Surrogate-model predictions

Crystal	Theory	Work of separation [J/m²]
Pm$\bar{3}$m Cu$_3$Au(111) on top of Pm$\bar{3}$m ZrRu(110)	ML-estimated r2SCAN+rVV10	3.67